Calculated results with some random noise added

| Crystal | Symmetry | Case | Theory | Remark | Result |
|---|---|---|---|---|---|
| α-Al2O3 | - | first-neighbour pair formed by the C-on-O substitution and Hf occupying one Al site | approximate HSE06 | - | thermodynamic +1/0 level above the valence band 3.06 eV |
| monoclinic ZrO2 | - | Ta_Zr-O_i complex | approximate HSE06 | - | binding energy of the pair in charge state +2 -0.49 eV |
| wurtzite AlN | - | nearest-neighbor pair of a vacancy on the Al site and S at a N site | approximate HSE06 | S_N–v_Al can rearrange into a lower defect | ε(+1/0) above the valence band maximum 1.19 eV |
| o-HfO2 | Pca21 | nearest-neighbor pair of Zr on the Hf site and Zr substituting for Hf | approximate HSE06 | - | binding energy for E_F pinned at mid-gap 0.04 eV |